Predictions of a model fitted to DFT for possibly hypothetical materials.

## Nb(100)/GeS(001), coincidence cell 3
ML-r2SCAN+rVV10 with HSE06 band edges results
remark: this method failed a lab check
Schottky barrier to the conduction band: 1.09 eV

## Fm-3m Pd(111) on R-3m RbLaO2(0001)
ML-r2SCAN+rVV10 with HSE06 band edges results
remark: this method failed a lab check
Schottky barrier to the conduction band: 4.14 eV

## YMg(100)/BeO(10$\bar{1}$0)
ML-r2SCAN+rVV10 with HSE06 band edges results
remark: this method failed a lab check
Schottky barrier to the conduction band: 3.95 eV

## Nb(110)/Ag$_{3}$AsSe$_{3}$(11$\bar{2}$0)
ML-r2SCAN+rVV10 with HSE06 band edges results
remark: this method failed a lab check
Schottky barrier to the conduction band: 1.01 eV

## Nb$_{3}$B$_{4}$(001)/ScAlN$_{2}$(010) [wurtzite (10-10)]
ML-r2SCAN+rVV10 with HSE06 band edges results
remark: this method failed a lab check
Schottky barrier to the conduction band: 1.68 eV

## K(100)/KBr(100)
ML-r2SCAN+rVV10 with HSE06 band edges results
remark: this method failed a lab check
Schottky barrier to the conduction band: 0.44 eV

## VTc(100)/InAs(110), coincidence cell 2
ML-r2SCAN+rVV10 with HSE06 band edges results
remark: this method failed a lab check
Schottky barrier to the conduction band: -0.31 eV

## BaNb$_{4}$O$_{6}$(001)/MgAl$_{2}$O$_{4}$(100), coincidence cell 2
ML-r2SCAN+rVV10 with HSE06 band edges results
remark: this method failed a lab check
Schottky barrier to the conduction band: 2.56 eV

## P42/mnm MoO2(100) on Amm2 BaTiO3(010)
ML-r2SCAN+rVV10 with HSE06 band edges results
remark: this method failed a lab check
Schottky barrier to the conduction band: 0.72 eV

## TaNi$_{3}$(100)/Cr$_{2}$O$_{3}$(10$\bar{1}$1)
ML-r2SCAN+rVV10 with HSE06 band edges results
remark: this method failed a lab check
Schottky barrier to the conduction band: 1.87 eV

## VB(010)/Ge$_{2}$As$_{2}$Te$_{5}$(0001)
ML-r2SCAN+rVV10 with HSE06 band edges results
remark: this method failed a lab check
Schottky barrier to the conduction band: 0.00 eV

## P-6m2 WC(10-10) on I41/a BaWO4(001)
ML-r2SCAN+rVV10 with HSE06 band edges results
remark: this method failed a lab check
Schottky barrier to the conduction band: 2.84 eV

## ScSb(100)/GaP(110)
ML-r2SCAN+rVV10 with HSE06 band edges results
remark: this method failed a lab check
Schottky barrier to the conduction band: 1.15 eV

## Zr$_{3}$Si(110)/FeP$_{2}$(010)
ML-r2SCAN+rVV10 with HSE06 band edges results
remark: this method failed a lab check
Schottky barrier to the conduction band: 0.31 eV

## NbRh$_{3}$(110)/Sr$_{3}$Ti$_{2}$O$_{7}$(001)
ML-r2SCAN+rVV10 with HSE06 band edges results
remark: this method failed a lab check
Schottky barrier to the conduction band: 0.15 eV

## LaRu$_{2}$(111)/Ba$_{2}$ZrS$_{4}$(001)
ML-r2SCAN+rVV10 with HSE06 band edges results
remark: this method failed a lab check
Schottky barrier to the conduction band: -0.75 eV

## Pm-3m HfRu(110) on Cmc21 Mg2PN3(100)
ML-r2SCAN+rVV10 with HSE06 band edges results
remark: this method failed a lab check
Schottky barrier to the conduction band: 2.84 eV

## LaMg(100)/tetragonal BaTiO$_{3}$(100)
ML-r2SCAN+rVV10 with HSE06 band edges results
remark: this method failed a lab check
Schottky barrier to the conduction band: 0.06 eV

## NiTe$_{2}$(0001)/CdGeAs$_{2}$(110)
ML-r2SCAN+rVV10 with HSE06 band edges results
remark: this method failed a lab check
Schottky barrier to the conduction band: 0.08 eV

## WN(10$\bar{1}$0)/LaGaO$_{3}$(100), coincidence cell 2
ML-r2SCAN+rVV10 with HSE06 band edges results
remark: this method failed a lab check
Schottky barrier to the conduction band: 1.69 eV

## NdZn(110)/Ba$_{2}$OTe(001)
ML-r2SCAN+rVV10 with HSE06 band edges results
remark: this method failed a lab check; 4f levels left out
Schottky barrier to the conduction band: 0.13 eV

## Pt$_{2}$Si(100)/Ba$_{3}$P$_{14}$(010)
ML-r2SCAN+rVV10 with HSE06 band edges results
remark: this method failed a lab check
Schottky barrier to the conduction band: 1.01 eV

## Ta$_{2}$N(11$\bar{2}$$\bar{1}$)/LaGaO$_{3}$(110)
ML-r2SCAN+rVV10 with HSE06 band edges results
remark: this method failed a lab check
Schottky barrier to the conduction band: 1.57 eV

## LaRu$_{2}$(110)/t-HfO$_{2}$(101)
ML-r2SCAN+rVV10 with HSE06 band edges results
remark: this method failed a lab check
Schottky barrier to the conduction band: 2.18 eV

## Fm-3m ThP(100) on Pnma Sr3GeO(010)
ML-r2SCAN+rVV10 with HSE06 band edges results
remark: this method failed a lab check
Schottky barrier to the conduction band: 0.62 eV

## NdHg(100)/K$_{2}$S$_{3}$(010), coincidence cell 3
ML-r2SCAN+rVV10 with HSE06 band edges results
remark: this method failed a lab check; 4f levels left out
Schottky barrier to the conduction band: 0.42 eV

## Fm-3m Ni(100) on Fm-3m Ba2MgWO6(111)
ML-r2SCAN+rVV10 with HSE06 band edges results
remark: this method failed a lab check
Schottky barrier to the conduction band: 1.10 eV

## Mo$_{2}$GaC(0001)/CuGaSe$_{2}$(110)
ML-r2SCAN+rVV10 with HSE06 band edges results
remark: this method failed a lab check
Schottky barrier to the conduction band: 0.17 eV

## P63/mmc PdTe(10-10) on F-43m SiC(110)
ML-r2SCAN+rVV10 with HSE06 band edges results
remark: this method failed a lab check
Schottky barrier to the conduction band: 0.63 eV

## PtSn$_{2}$(111)/Cu$_{3}$PSe$_{4}$(010)
ML-r2SCAN+rVV10 with HSE06 band edges results
remark: this method failed a lab check
Schottky barrier to the conduction band: 0.47 eV

## Sb(0001)/V$_{2}$MoO$_{8}$(010)
ML-r2SCAN+rVV10 with HSE06 band edges results
remark: this method failed a lab check
Schottky barrier to the conduction band: -0.01 eV

## Nb$_{2}$Se$_{3}$(10$\bar{1}$)/ZnAl$_{2}$S$_{4}$(110)
ML-r2SCAN+rVV10 with HSE06 band edges results
remark: this method failed a lab check
Schottky barrier to the conduction band: 1.11 eV